Formula, Space group, System, Method, Remark, Result
amorphous Si52Ba27Zr21 oxide, -, -, ML-r2SCAN+rVV10, a learned potential made the glass, ρ 3.94 g cm⁻³
a-As5Se49Te46, -, -, ML-r2SCAN+rVV10, a learned potential made the glass, ρ 5.08 g cm⁻³
"ε-GaSe (0001) deposited on tetragonal BaAu2O4 (110), coincidence cell 2", -, -, ML-r2SCAN+rVV10 with HSE06 band edges, -, VBO (GaSe relative to BaAu2O4) 0.72 eV
Sn (100)/monolayer α-In2Se3 (tetrahedral In down) contact, -, -, ML-r2SCAN+rVV10 with HSE06 band edges, this method failed a lab check, ΦBn 0.28 eV
TiIn2Zn, Pmn21, -, ML-r2SCAN meta-GGA, -, ΔHf -0.15 eV/atom
SiGe (90.625% Ge)/GaPSb (6.25% Sb) heterostructure on a (110) Ge substrate, -, -, ML-HSE06 with spin–orbit coupling, this method failed a lab check, VBO (Si0.09375Ge0.90625 relative to GaP0.9375Sb0.0625) 0.68 eV
Mg5Pd6In, Immm, (001) surface, ML-r2SCAN meta-GGA, -, surface formation energy 1.19 J m⁻²
Ni2Si in contact with GaN (000-1), -, -, ML-r2SCAN with HSE06 band edges, this method failed a lab check, ΦBn 0.82 eV
Bi10Mo3O24, C2, "neutral Mo vacancy, Mo-rich", ML-r2SCAN meta-GGA, -, ΔEf 10.50 eV
Ag2HgAsTeSe3, Cm, -, ML-r2SCAN+rVV10, -, shear modulus of elasticity 9.1 GPa
monoclinic LuO7Si2Y, No. 5, "Si–Lu antisite pair, charge: 0", ML-r2SCAN meta-GGA, -, close anti-site pair energy 4.25 eV
monoclinic AuGePd6Sr2, No. 12, -, ML-r2SCAN meta-GGA, -, predicted band-gap energy 0.00 eV
tetragonal Ba2Cu2F2SeTe, No. 99, -, ML-r2SCAN meta-GGA, -, shear modulus of elasticity 24.5 GPa
rhombohedral AsBiISSbTe3, No. 160, -, ML-HSE06 hybrid DFT, -, predicted band-gap energy 0.87 eV
orthorhombic N2Sc4Zn, No. 63, -, ML-r2SCAN meta-GGA, -, plasma energy ħω_p (r2SCAN) 2.62 eV
Ti in contact with AlGaAs2 (001), -, -, ML-r2SCAN meta-GGA, -, interface energy per unit area -0.70 J m⁻²
TiC (100)/monolayer SnSe2 contact, -, -, ML-r2SCAN+rVV10 with HSE06 band edges, this method failed a lab check, ΦBn 0.08 eV
Nb4AlC3, P63/mmc, "Al migration by the interstitial mechanism, path: the easiest", ML-r2SCAN on a learned potential's paths, -, activation barrier for hopping 0.16 eV
hexagonal Ir3P2Pd2Rh3Si2, No. 194, -, ML-r2SCAN meta-GGA, -, compression modulus 242 GPa
VSb2 in contact with β-Ga2O3 (100), -, -, ML-r2SCAN with HSE06 band edges, this method failed a lab check, ΦBn 0.96 eV
bilayer CuSe2I, -, -, ML-r2SCAN+rVV10, this method failed a lab check, work of separation 0.277 J m⁻²
tetragonal CdOs2Sc2Zr, No. 115, -, ML-r2SCAN meta-GGA, -, compression modulus 138 GPa
trigonal Ga2PTa5, No. 164, "P–Ta antisite pair, charge: 0", ML-r2SCAN+rVV10, -, close anti-site pair energy 3.63 eV
monoclinic GeMn2O5, No. 15, -, ML-r2SCAN meta-GGA, -, clamped-ion dielectric permittivity ε(∞) 5.39
Na in Al at 900 K, -, -, ML-r2SCAN meta-GGA, -, grain boundary segregation free energy -0.76 eV
Sc3Ga5S12, C2/m, (10-1) surface, ML-r2SCAN meta-GGA, -, surface formation energy 0.34 J m⁻²
Mg2YTaN4, P2/m, "neutral Y vacancy, Y-rich", ML-r2SCAN meta-GGA, -, ΔEf 7.95 eV
tetragonal AlCu2Ho2, No. 127, -, ML-r2SCAN meta-GGA, -, ΔHf -0.37 eV/atom
hexagonal C (0001)/orthorhombic Zn2SnO4 (100) [spinel (110)], -, -, ML-r2SCAN+rVV10, this method failed a lab check, work of separation 0.40 J m⁻²
monoclinic B3H12NaZn, No. 14, -, ML-r2SCAN meta-GGA, -, effective hole mass 4.5 m_0
rhombohedral Sb4Te3, No. 166, (0001)-oriented surface, ML-r2SCAN+rVV10, -, work function 4.40 eV
cubic Al2GePd12Zr3, No. 198, -, ML-r2SCAN meta-GGA, -, shear modulus of elasticity 56 GPa